Surrogate-model predictions

compound & symmetry & case & method & remark & result \\
\hline
monoclinic hafnium(IV) oxide & P2$_1$/c, monoclinic & complex of Hf-site Ca and Hf-site Be & ML-estimated HSE06 hybrid DFT & shallow levels aren't counted & ε(-1/-2) − E$_v$ 1.41 eV \\
wurtzite gallium mononitride & - & complex of the Li interstitial and N-site O & surrogate HSE06 hybrid DFT & shallow levels aren't counted & ε(+2/0) − E$_v$ 3.09 eV \\